These calculated values have been blurred a little, so none is exact.

Approximate HSE06 predicts the transition level above valence band (0/-2) for the indium–oxygen complex (In(Ga)–O(i)) in beta-gallium(III) oxide (C2/m, No. 12) to be about 2.5 eV.
When LaOBr on WS2 (remark: this method failed a lab check: barrier for holes) is treated with approximate r2SCAN+rVV10 with HSE06 band edges, the hole barrier from the lower sheet into the upper is 1.9 eV.
For reference, the approximate HSE06 binding energy (positive if they attract) (Fermi level at the host's own trapped hole's level) for the hydrogen–hydrogen complex (H(i)–H(i)) in cubic indium(III) oxide is about 0.06 eV.
The short answer is that the approximate HSE06 binding energy (positive if they attract) (between neutral defects) for the boron–tellurium complex (B(Ga)–Te(As)) in zincblende gallium(III) arsenide (F-43m, No. 216) is about -0.27 eV.
Within approximate r2SCAN+rVV10, the work of separation for cubic HfN (100)/orthorhombic CaCl2 (100) (remark: this method failed a lab check: work of separation) comes to about 0.57 J/m².
The approximate r2SCAN+rVV10 with HSE06 band edges data give the conduction offset (film less substrate) for the cubic K2O (110)/cubic BP (110) heterointerface as -1.28 eV.
